# Values estimated by a neural network for real and hypothetical materials (not first-principles results)

Formula	Symmetry	System	Method	Result
AgAl₂LiO₁₂Si₄	I4̄, #82	-	ML-DFT (r2SCAN)	mean lattice thermal conductivity with one isotope of each element at 300 K by the Boltzmann equation in r2SCAN 1.94 W/(m K)
P₂S₆Th	P4₂/m, #84	temp. 300 K	ML-r²SCAN+rVV10	isotopically pure lattice thermal conductivity 1.83 W/(m K)
K2TiIn2O6	Cmcm	temperature: 300	ML-DFT (r2SCAN)	mean lattice thermal conductivity with one isotope of each element at 300 K by the Boltzmann equation in r2SCAN 4.7 W/(m K)
Cs₃LiSn₄	Cmcm, #63	temperature: 300	ML-DFT (r2SCAN)	mean lattice thermal conductivity with one isotope of each element at 300 K by the Boltzmann equation in r2SCAN 0.34 W/(m K)